A fitted model's guesses for materials that may not exist (not simulated directly)

* Li5AgS3 (Pmmm), (401) surface: an ML model of the study of adsorption in HSE06+D4 (starting from r2SCAN's structures) HSE06-D4 Ead of S 0.29 eV